Predictions of a model fitted to DFT for materials that may not exist (not first-principles results):

Crystal; Symmetry; Case; Theory; Remark; Result
BaGeTeO6; P312; (11-20) surface, from the bulk band edges; ML-DFT-r2SCAN; -; VBM depth below vacuum 7.83 eV
PtO (platinum(II) oxide); P42/mmc; -; ML-DFT-r2SCAN; -; formation energy from the elements -0.36 eV per atom
Ir(111)/Hf2N2S(0001) interface; -; -; ML-r2SCAN+rVV10 with HSE06 band edges; this method failed a lab check; electron barrier height 0.40 eV
Mg4W3Mo2N10H2; Cmcm; -; ML-r2SCAN+rVV10; -; formation energy from the elements -0.95 eV per atom
Ru3As2; Cmcm; -; ML-DFT-r2SCAN; -; shear modulus G 83 GPa
Tl(SO4)F; C2/c; -; ML-DFT-HSE06; -; high-frequency dielectric constant ε_∞ 2.90
glassy 73Ta2O5-16K2O-7P2O5-4B2O3 (mol%); -; -; ML-DFT-r2SCAN; a learned potential made the glass; ε(0) 15.3
Zr8Ga4NO3; P-3m1; (0001) facet; ML-DFT-r2SCAN; -; work function 4.01 eV